Estimates, from a fitted model

For each compound: ML-estimated lattice thermal conductivity [W/mK]; ML-estimated enthalpy of formation ΔH_f [eV per atom]; ML-estimated average atomic volume [Å³/atom]; ML-estimated heat conductivity [W/(m K)]
CdLi2GeTe4: 1.46 -0.57 30.1 1.65
CoNbSi: 21.0 -0.70 13.44 10.8
hexagonal Sn2CdEu2 (space group P63/mmc, #194): 1.03 -0.69 29.5 2.17
Bi6CuCdS11: 0.94 -0.37 24.7 0.66
cubic NiLuAs (space group F-43m, #216): 6.6 -1.06 17.33 3.45
Cd3Ru: 2.11 0.07 18.77 15.9
As0.7BaBi1.3Mg2: 3.85 -0.84 31.2 3.13
CuInCdS3: 3.77 -0.66 22.4 2.23
Be2SrAs2: 10.6 -0.74 18.95 8.7
NiSb2Te: 2.63 -0.23 23.4 18.0
tetragonal CdIn0.38Al0.62Te2 (space group I-42d, #122): 1.01 -0.48 31.9 0.80
NiYP: 7.1 -1.28 16.86 15.2
Ag3Al2Eu3N5: 3.33 -0.85 15.07 3.55
cubic IrInLu4 (space group F-43m, #216): 2.49 -0.65 24.4 2.03
RuGeNd: 6.1 -0.72 20.4 11.6
Li3B2Se4: 1.89 -0.78 20.1 2.59
ZnLuRbSe3: 1.46 -1.57 27.8 1.17
Na0.25Li0.75ZnP: 3.97 -0.63 16.75 4.02
GeBiTe3: 0.73 -0.18 32.2 0.71
Yb2HfH4O7: 4.01 -2.65 10.01 3.08
AlCdCuSe3: 2.72 -0.75 23.5 1.42
K3Re2Cl10O: 0.68 -1.45 26.7 0.74
Ca0.98Fe4Sb11.476P0.604: 1.61 -0.20 22.0 1.72
WSO: 62 -1.40 14.67 37.3